Approximate values from a learned model for real and hypothetical materials

ML-r²SCAN run on rhombohedral SmZrCN (#160), (10-14) slab finished: adsorption energy of H by r2SCAN = -0.84 eV
an ML model of the study of adsorption in HSE06+D4 (starting from r²SCAN's structures) run on K2LiBS3 (C2), (001) surface finished: adsorption energy of O by HSE06+D4 = 1.83 eV
ML-r²SCAN run on monoclinic Ni15CoSi8O32 (#12), (100) slab finished: adsorption energy of H by r2SCAN = -0.58 eV
an ML model of the study of adsorption in HSE06+D4 (starting from r²SCAN's structures) run on hexagonal WPtGa (#194), (0001) slab finished: adsorption energy of H by HSE06+D4 = -0.38 eV
ML-BEEF-vdW, on RPBE's structures run on tetragonal PbV2O2 (#139), (100) slab finished: adsorption energy of H by BEEF-vdW = -0.17 eV
an ML model of the study of adsorption in HSE06+D4 (starting from r²SCAN's structures) run on tetragonal KSn2Br5 (#140), (101) slab finished: adsorption energy of N by HSE06+D4 = 2.46 eV
an ML model of the study of adsorption in HSE06 (starting from r²SCAN+rVV10's structures) run on rhombohedral Sb2TeO2 (#166), (0001) slab finished: adsorption energy of H by HSE06 = 0.63 eV
ML-RPBE run on tetragonal Ta4IrSi3 (#140), (411) slab finished: adsorption energy of H by RPBE = -0.78 eV